Estimated by a model fitted to DFT

ML-HSE06 predicts that Sn occupying one Al site with the Sn_Al substitutional defect as its nearest neighbour in α-Al2O3 has a stabilization energy of the pair in Sn_Al(-1) + Sn_Al(-1) → Sn_Al–Sn_Al(-2) of 0.12 eV.
surrogate HSE06 predicts that the 1NN complex of interstitial Co with substitutional Cl on the C site in 4H-SiC has a pair binding energy for a Fermi level at mid-gap of -0.07 eV.
surrogate HSE06 predicts that interstitial Co directly beside an extra H atom between lattice sites in silicon has a E_B (neutral) of 1.71 eV.
ML-HSE06 predicts that the C_Ga-F_i complex in wurtzite GaN has a binding energy for C_Ga(+1) + F_i(+1) → C_Ga–F_i(+2) of 1.43 eV.
ML-predicted HSE06 gives a complex of the Cu-on-Si substitution and the Li interstitial at nearest-neighbour separation in α-quartz SiO2 a pair binding energy (Cu_Si(-1) + Li_i(+1) → Cu_Si–Li_i(0)) of 1.91 eV.
surrogate HSE06 gives Mo on Ga's site next to interstitial N in zinc-blende GaAs a binding energy (positive if they attract) (Mo_Ga(+1) + N_i(-1) → Mo_Ga–N_i(0)) of 1.06 eV.
estimated HSE06 gives interstitial Cu immediately neighbouring Nb on the Hf sublattice in monoclinic HfO2 an energy lowering upon pairing, Nb_Hf(-1) + Cu_i(-1) → Nb_Hf–Cu_i(-2) of 0.2 eV.
estimated HSE06 gives a Sn-on-Ge substitution neighboring vanadium at an interstitial site in zinc-blende Si0.5Ge0.5 (F-43m, no. 216) (ordered alloy) a binding energy (positive if they attract) (Sn_Ge(0) + vanadium_i(+1) → Sn_Ge–vanadium_i(+1)) of 0.2 eV.
ML-predicted HSE06 predicts that Ca on Hf's site next to a vacancy of Hf in Hf0.5Zr0.5O2 in hafnia's polar orthorhombic form, with Hf and Zr in alternate (001) planes has a binding energy (positive if they attract) (Ca_Hf(-2) + v_Hf(-2) → Ca_Hf–v_Hf(-4)) of 0.08 eV.
ML-predicted HSE06 gives Zn occupying one Ge site as a nearest neighbour of one Te atom in place of a host O atom in hexagonal GeO2 a binding energy (attraction positive) for Te_O(+2) + Zn_Ge(+1) → Te_O–Zn_Ge(+3) of 5.02 eV.